Calculated results with some random noise added

baddeleyite (ZrO2), O–O complex (O_i–O_i) by approximate DFT-HSE06 → pairing energy (positive if bound) for O_i²⁻ + O_i²⁻ -> (O_i–O_i)⁴⁻ -0.21 eV
HfO2 in Pca21, C on O's site next to Zr on Hf's site by approximate DFT-HSE06 → pairing energy (positive if bound) for C_O³⁺ + Zr_Hf⁰ -> (C_O–Zr_Hf)³⁺ -0.09 eV
4H-SiC, F–Ge complex (F_C–Ge_Si) by approximate DFT-HSE06 → pairing energy (positive if bound) for EF = Ev + Eg/2 0.49 eV
hafnon (HfSiO4), La–Si complex (La_Hf–Si_Hf) by approximate DFT-HSE06 (remark: the host may rearrange around La_Hf–Si_Hf(+1)) → pairing energy (positive if bound) for La_Hf⁰ + Si_Hf⁺ -> (La_Hf–Si_Hf)⁺ 1.32 eV
β-Si3N4 in P63/m, No. 176, P–Ti complex (P_Si–Ti_Si) by approximate DFT-HSE06 → pairing energy (positive if bound) for P_Si⁺ + Ti_Si⁰ -> (P_Si–Ti_Si)⁺ 0.15 eV
w-AlN, B–vacancy complex (B_Al–Vac_N) by approximate DFT-HSE06 (remark: B_Al–v_N can rearrange into a lower defect) → pairing energy (positive if bound) for B_Al⁰ + Vac_N³⁺ -> (B_Al–Vac_N)³⁺ 1.82 eV
wurtzite GaN in P63mc, Ge on Ga's site next to interstitial N by approximate DFT-HSE06 → pairing energy (positive if bound) for Ge_Ga⁺ + N_i⁰ -> (Ge_Ga–N_i)⁺ -0.01 eV
zircon (ZrSiO4), F–vacancy complex (F_O–Vac_Zr) by approximate DFT-HSE06 (remark: v_Zr(-4) may not be converged) → pairing energy (positive if bound) for F_O⁺ + Vac_Zr⁴⁻ -> (F_O–Vac_Zr)³⁻ 2.36 eV
bixbyite In2O3, F–Sn complex (F_O–Sn_In) by approximate DFT-HSE06 → pairing energy (positive if bound) for F_O⁺ + Sn_In⁺ -> (F_O–Sn_In)²⁺ -0.4 eV
monoclinic Ga2O3, F–F complex (F_O–F_O) by approximate DFT-HSE06 → pairing energy (positive if bound) for F_O⁺ + F_O⁺ -> (F_O–F_O)²⁺ -0.73 eV
α-Al2O3 in R-3c, Ga on Al's site next to Si on Al's site by approximate DFT-HSE06 → pairing energy (positive if bound) for neutral defects -0.07 eV
ordered Hf0.5Zr0.5O2 in Pc, No. 7, Sr–Ta complex (Sr_Hf–Ta_Hf), alloy with ordered site occupancy by approximate DFT-HSE06 (remark: some electrons of Sr_Hf–Ta_Hf(-5) may be the host's own; Sr_Hf–Ta_Hf(-5) may not be converged; some electrons of Ta_Hf(-3) may be the host's own) → pairing energy (positive if bound) for Sr_Hf²⁻ + Ta_Hf³⁻ -> (Sr_Hf–Ta_Hf)⁵⁻ -0.84 eV